{"formula": "In0.375Ga0.625As0.4375Sb0.5625/In0.9375Ga0.0625As on GaAs(001)", "xc": "ML-HSE06 + SOC", "remark": "this method failed a lab check", "conduction band offset (In₀.₉₃₇₅Ga₀.₀₆₂₅As relative to In₀.₃₇₅Ga₀.₆₂₅As₀.₄₃₇₅Sb₀.₅₆₂₅) [eV]": -0.53}
{"formula": "Hg₀.₁₈₇₅Mg₀.₈₁₂₅Se/In₀.₈₁₂₅Al₀.₁₈₇₅As₀.₉₃₇₅P₀.₀₆₂₅ heterojunction, pseudomorphic on GaAs(110)", "xc": "ML-HSE06 + SOC", "remark": "this method failed a lab check", "conduction band offset (In₀.₈₁₂₅Al₀.₁₈₇₅As₀.₉₃₇₅P₀.₀₆₂₅ relative to Hg₀.₁₈₇₅Mg₀.₈₁₂₅Se) [eV]": -0.17}
{"formula": "Al₀.₃₁₂₅Ga₀.₆₈₇₅As₀.₄₃₇₅Sb₀.₅₆₂₅/In₀.₆₂₅Ga₀.₃₇₅P heterojunction, pseudomorphic on InP(001)", "xc": "ML-HSE06 + SOC", "remark": "this method failed a lab check", "conduction band offset (In₀.₆₂₅Ga₀.₃₇₅P relative to Al₀.₃₁₂₅Ga₀.₆₈₇₅As₀.₄₃₇₅Sb₀.₅₆₂₅) [eV]": -0.38}
{"formula": "Al0.8125Ga0.1875As0.875Sb0.125/In0.75Ga0.25As0.375P0.625 on GaAs(110)", "xc": "ML-HSE06 + SOC", "remark": "this method failed a lab check", "conduction band offset (In₀.₇₅Ga₀.₂₅As₀.₃₇₅P₀.₆₂₅ relative to Al₀.₈₁₂₅Ga₀.₁₈₇₅As₀.₈₇₅Sb₀.₁₂₅) [eV]": -0.31}
{"formula": "Hg₀.₀₆₂₅Cd₀.₃₇₅Mg₀.₅₆₂₅S/Cd₀.₃₇₅Mg₀.₆₂₅S₀.₈₇₅Se₀.₁₂₅ heterojunction, pseudomorphic on Cd₀.₄₃₇₅Mg₀.₅₆₂₅S(001)", "xc": "ML-HSE06 + SOC", "remark": "this method failed a lab check", "conduction band offset (Cd₀.₃₇₅Mg₀.₆₂₅S₀.₈₇₅Se₀.₁₂₅ relative to Hg₀.₀₆₂₅Cd₀.₃₇₅Mg₀.₅₆₂₅S) [eV]": 0.20}
{"formula": "ZnS₀.₄₃₇₅Se₀.₅₆₂₅/ZnS₀.₆₈₇₅Se₀.₃₁₂₅ heterojunction, pseudomorphic on GaAs(110)", "xc": "ML-HSE06 + SOC", "remark": "this method failed a lab check", "conduction band offset (ZnS₀.₆₈₇₅Se₀.₃₁₂₅ relative to ZnS₀.₄₃₇₅Se₀.₅₆₂₅) [eV]": -0.01}
{"formula": "Cd₀.₅₆₂₅Mg₀.₄₃₇₅Te/Hg₀.₁₂₅Cd₀.₈₇₅S₀.₁₂₅Te₀.₈₇₅ heterojunction, pseudomorphic on CdTe(001)", "xc": "ML-HSE06 + SOC", "remark": "this method failed a lab check", "conduction band offset (Hg₀.₁₂₅Cd₀.₈₇₅S₀.₁₂₅Te₀.₈₇₅ relative to Cd₀.₅₆₂₅Mg₀.₄₃₇₅Te) [eV]": -0.74}
{"formula": "In₀.₈₁₂₅Al₀.₁₈₇₅As/In₀.₁₂₅Al₀.₈₇₅As₀.₄₃₇₅Sb₀.₅₆₂₅ heterojunction, pseudomorphic on GaSb(001)", "xc": "ML-HSE06 + SOC", "remark": "this method failed a lab check", "conduction band offset (In₀.₁₂₅Al₀.₈₇₅As₀.₄₃₇₅Sb₀.₅₆₂₅ relative to In₀.₈₁₂₅Al₀.₁₈₇₅As) [eV]": 0.96}
{"formula": "In0.4375Ga0.5625As/AlSb on In0.75Al0.25Sb(001)", "xc": "ML-HSE06 + SOC", "remark": "this method failed a lab check", "conduction band offset (AlSb relative to In₀.₄₃₇₅Ga₀.₅₆₂₅As) [eV]": 1.43}
{"formula": "Zn0.4375Cd0.5625Se/Cd0.3125Mg0.6875Se on InP(001)", "xc": "ML-HSE06 + SOC", "remark": "this method failed a lab check", "conduction band offset (Cd₀.₃₁₂₅Mg₀.₆₈₇₅Se relative to Zn₀.₄₃₇₅Cd₀.₅₆₂₅Se) [eV]": 0.52}
{"formula": "InAs₀.₄₃₇₅P₀.₅₆₂₅/In₀.₈₇₅Ga₀.₁₂₅As heterojunction, pseudomorphic on InP(001)", "xc": "ML-HSE06 + SOC", "remark": "this method failed a lab check", "conduction band offset (In₀.₈₇₅Ga₀.₁₂₅As relative to InAs₀.₄₃₇₅P₀.₅₆₂₅) [eV]": -0.26}
{"formula": "In0.25Ga0.75As0.6875Sb0.3125/In0.125Ga0.875As0.9375P0.0625 on InP(001)", "xc": "ML-HSE06 + SOC", "remark": "this method failed a lab check", "conduction band offset (In₀.₁₂₅Ga₀.₈₇₅As₀.₉₃₇₅P₀.₀₆₂₅ relative to In₀.₂₅Ga₀.₇₅As₀.₆₈₇₅Sb₀.₃₁₂₅) [eV]": -0.05}
{"formula": "GaAs/Al₀.₂₅Ga₀.₇₅As₀.₁₈₇₅P₀.₈₁₂₅ heterojunction, pseudomorphic on Al₀.₇₅Ga₀.₂₅P(110)", "xc": "ML-HSE06 + SOC", "remark": "this method failed a lab check", "conduction band offset (Al₀.₂₅Ga₀.₇₅As₀.₁₈₇₅P₀.₈₁₂₅ relative to GaAs) [eV]": 0.07}
{"formula": "CdTe/Cd₀.₁₂₅Mg₀.₈₇₅Te heterojunction, pseudomorphic on In₀.₇₅Al₀.₂₅Sb(110)", "xc": "ML-HSE06 + SOC", "remark": "this method failed a lab check", "conduction band offset (Cd₀.₁₂₅Mg₀.₈₇₅Te relative to CdTe) [eV]": 0.80}
{"formula": "Hg₀.₁₂₅Mg₀.₈₇₅S/GaAs heterojunction, pseudomorphic on GaP(110)", "xc": "ML-HSE06 + SOC", "remark": "this method failed a lab check", "conduction band offset (GaAs relative to Hg₀.₁₂₅Mg₀.₈₇₅S) [eV]": 0.13}
{"formula": "CdTe/CdS0.125Te0.875 on CdS0.1875Te0.8125(001)", "xc": "ML-HSE06 + SOC", "remark": "this method failed a lab check", "conduction band offset (CdS₀.₁₂₅Te₀.₈₇₅ relative to CdTe) [eV]": -0.17}
{"formula": "Ge/GaAs₀.₀₆₂₅Sb₀.₉₃₇₅ heterojunction, pseudomorphic on In₀.₅₆₂₅Ga₀.₄₃₇₅As(001)", "xc": "ML-HSE06 + SOC", "remark": "this method failed a lab check", "conduction band offset (GaAs₀.₀₆₂₅Sb₀.₉₃₇₅ relative to Ge) [eV]": 0.63}
{"formula": "In₀.₃₇₅Ga₀.₆₂₅As₀.₃₁₂₅Sb₀.₆₈₇₅/In₀.₅₆₂₅Al₀.₄₃₇₅P heterojunction, pseudomorphic on Zn₀.₆₂₅Cd₀.₃₇₅Se(001)", "xc": "ML-HSE06 + SOC", "remark": "this method failed a lab check", "conduction band offset (In₀.₅₆₂₅Al₀.₄₃₇₅P relative to In₀.₃₇₅Ga₀.₆₂₅As₀.₃₁₂₅Sb₀.₆₈₇₅) [eV]": 0.23}
{"formula": "In0.8125Al0.1875As/Al0.625Ga0.375P0.25Sb0.75 on InAs0.25P0.75(001)", "xc": "ML-HSE06 + SOC", "remark": "this method failed a lab check", "conduction band offset (Al₀.₆₂₅Ga₀.₃₇₅P₀.₂₅Sb₀.₇₅ relative to In₀.₈₁₂₅Al₀.₁₈₇₅As) [eV]": 0.90}
{"formula": "InP/Al₀.₁₂₅Ga₀.₈₇₅Sb heterojunction, pseudomorphic on InP(110)", "xc": "ML-HSE06 + SOC", "remark": "this method failed a lab check", "conduction band offset (Al₀.₁₂₅Ga₀.₈₇₅Sb relative to InP) [eV]": 0.42}
{"formula": "Ge₀.₉₃₇₅Sn₀.₀₆₂₅/Si₀.₇₁₈₇₅Ge₀.₂₈₁₂₅ heterojunction, pseudomorphic on Si(001)", "xc": "ML-HSE06 + SOC", "remark": "this method failed a lab check", "conduction band offset (Si₀.₇₁₈₇₅Ge₀.₂₈₁₂₅ relative to Ge₀.₉₃₇₅Sn₀.₀₆₂₅) [eV]": -0.25}
{"formula": "GaAs₀.₈₇₅Sb₀.₁₂₅/AlAs₀.₉₃₇₅Sb₀.₀₆₂₅ heterojunction, pseudomorphic on ZnSe(001)", "xc": "ML-HSE06 + SOC", "remark": "this method failed a lab check", "conduction band offset (AlAs₀.₉₃₇₅Sb₀.₀₆₂₅ relative to GaAs₀.₈₇₅Sb₀.₁₂₅) [eV]": 0.08}
{"formula": "InAs/Cd₀.₃₁₂₅Mg₀.₆₈₇₅S₀.₄₃₇₅Se₀.₅₆₂₅ heterojunction, pseudomorphic on InP(001)", "xc": "ML-HSE06 + SOC", "remark": "this method failed a lab check", "conduction band offset (Cd₀.₃₁₂₅Mg₀.₆₈₇₅S₀.₄₃₇₅Se₀.₅₆₂₅ relative to InAs) [eV]": 0.89}
{"formula": "Zn₀.₃₁₂₅Cd₀.₆₈₇₅Se/In₀.₁₂₅Al₀.₃₇₅Ga₀.₅As₀.₁₈₇₅Sb₀.₈₁₂₅ heterojunction, pseudomorphic on GaSb(001)", "xc": "ML-HSE06 + SOC", "remark": "this method failed a lab check", "conduction band offset (In₀.₁₂₅Al₀.₃₇₅Ga₀.₅As₀.₁₈₇₅Sb₀.₈₁₂₅ relative to Zn₀.₃₁₂₅Cd₀.₆₈₇₅Se) [eV]": 0.69}